Neural-network predictions for possibly hypothetical materials.

formula	method	remark	result
amorphous Ge37Se11As6Te46	ML-DFT-HSE06	a learned potential made the glass	predicted electronic band gap ignoring tail states 1.3 eV
non-crystalline GeMgON (27.6 at.% Ge, 10.7 at.% Mg, 53 at.% O and 8.6 at.% N)	ML-DFT-r2SCAN	a learned potential made the glass	predicted band gap E<sub>g</sub> including band-tail states 2.9 eV